Machine-learning estimates for real and hypothetical materials.

Calculations on Rb24Cd7PbI40 (I-4m2) with ML-HSEsol yield an estimated band gap of 3.53 eV. Calculations on BaIn2P (P4/mmm) with ML-HSE06 hybrid DFT yield an estimated band gap of 0.00 eV. With ML-HSE06 hybrid DFT, we obtain for Na2CoH5 (I4mm) an estimated band gap of 2.95 eV. Calculations on Ra8PdHf7O24 (P-3m1) with ML-HSE06 hybrid DFT yield an estimated band gap of 3.66 eV. With ML-DD-r2SCANH, we obtain for lanthanum tungsten nitride (LaWN3) (Pmc2_1) an estimated band gap of 1.56 eV. With ML-HSE06 hybrid DFT, we obtain for bismuth indate (BiInO3) (P2_1/c) an estimated band gap of 3.95 eV. Calculations on NaZnN (F-43m) with ML-G0W0 with spin-orbit coupling yield an estimated band gap of 1.10 eV. With ML-HSE06 hybrid DFT, we obtain for H9C13N7Cl4F10 (P31m) an estimated band gap of 5.10 eV. Calculations on Sr3Co2WO9 (C2/m) with ML-HSE06 hybrid DFT yield an estimated band gap of 2.34 eV. Calculations on K2HoMoO4(PO4) (Ibca) with ML-HSE06 hybrid DFT (remark: 4f levels left out) yield an estimated band gap of 5.72 eV. Calculations on GeV2O7 (R-3m) with ML-HSE06 hybrid DFT yield an estimated band gap of 3.88 eV. Calculations on barium molybdate (BaMoO4) (I4_1/a) with ML-G0W0 with spin-orbit coupling yield an estimated band gap of 6.57 eV. Calculations on Ta3MoSe2S6 (Imm2) with ML-HSE06 hybrid DFT yield an estimated band gap of 0.00 eV. With ML-HSE06 hybrid DFT, we obtain for C34H24Cl2O6 (P-1) an estimated band gap of 2.86 eV. Calculations on Li3GaSiO4(CO3) (P-1) with ML-HSE06 hybrid DFT yield an estimated band gap of 6.45 eV. Calculations on Li2GaRhSi2O8 (P4_32_12) with ML-HSE06 hybrid DFT yield an estimated band gap of 4.56 eV. With ML-HSE06 hybrid DFT, we obtain for CaZrFeO(PO4)2 (Pnma) an estimated band gap of 3.58 eV. With ML-HSE06 hybrid DFT, we obtain for Tl2AlS4Br (C2/m) an estimated band gap of 1.69 eV. Calculations on CrNbPo4 (P2/m) with ML-HSE06 hybrid DFT yield an estimated band gap of 0.00 eV. Calculations on La2AsI3 (P-1) with ML-HSE06 hybrid DFT yield an estimated band gap of 1.88 eV. With ML-G0W0 with spin-orbit coupling, we obtain for Ba2Ca2P3 (C2/m) an estimated band gap of 1.60 eV. With ML-HSE06 hybrid DFT, we obtain for CsEr4Zn4Ag3Te12 (Cmcm) (remark: 4f levels left out) an estimated band gap of 1.56 eV. Calculations on FeNbSe4 (Cm) with ML-HSE06 hybrid DFT yield an estimated band gap of 0.00 eV. Calculations on Be3MnS4 (P-43m) with ML-HSE06 hybrid DFT yield an estimated band gap of 3.49 eV. Calculations on SrHo2CuO5 (Pnma) with ML-GW (G0W0 from r2SCAN) (remark: 4f levels left out) yield an estimated band gap of 3.10 eV. Calculations on Gd4TiPbO9 (Pccn) with ML-HSE06 hybrid DFT yield an estimated band gap of 3.72 eV. Calculations on HoMg3Sc2Cu6 (Fm-3m) with ML-HSE06 hybrid DFT (remark: 4f levels left out) yield an estimated band gap of 0.00 eV. Calculations on Ag2TiSe3 (P31m) with ML-HSE06 hybrid DFT yield an estimated band gap of 1.11 eV. With ML-DD-r2SCANH with spin-orbit coupling, we obtain for Lu2Si2Bi2Sb2PbO16 (P-1) an estimated band gap of 4.92 eV. Calculations on Th5As5P2Se3 (P4/nmm) with ML-HSE06 hybrid DFT yield an estimated band gap of 0.00 eV. Calculations on Bi7Ti4VO21 (P4_12_12) with ML-HSE06 hybrid DFT yield an estimated band gap of 3.40 eV. Calculations on CsIrAs2Te6 (C2/m) with ML-HSE06 hybrid DFT yield an estimated band gap of 0.72 eV.